Estimates, from a fitted model

For each compound: ML-estimated highest Γ-point phonon frequency [THz]; ML-estimated linear coefficient of thermal expansion [10⁻⁶/K]; ML-estimated volume per atom [Å³]
Cs2CdGeO4: 22.7, 16.1, 19.7
BS0.9Se0.1 [R-3m]: 30.8, 9.2, 14.6
Cs2RbMn(CN)6: 63.5, 20.3, 22
TbKTe2: 4.56, 18.1, 35
Na2PdCl6 (disodium hexachloropalladate): 10.3, 36.2, 24
HoB2O2: 38.9, 7.0, 10.9
Rb2PtCl4 (rubidium tetrachloroplatinate(II)): 9.77, 44.2, 32
Ca2I6O15: 23.8, 24.3, 15.4
NaSmSe2: 5.37, 17.5, 26
Na3SCl6: 13.8, 34.8, 25
Hf2GeO6: 24.3, 4.9, 10.8
SrTm6CrO13: 23.1, 8.9, 13.5
Zn2CdWO6: 24.6, 9.5, 11.8
Mn7V4Br2O16: 25.2, 10.3, 13.5
YTiIn3: 6.52, 14.6, 23
Tl2S3: 11.6, 20.7, 26
Ca2TiO4: 20.8, 12.5, 12.3
NbAgTe2O7: 26.8, 11.1, 14.4